Estimated by a model fitted to DFT

With surrogate HSE06, we obtain for substitutional Ca on the Si sublattice paired with a Cu atom at an interstitial site in α-quartz SiO2 in P3221 a neutral binding energy of 6.89 eV.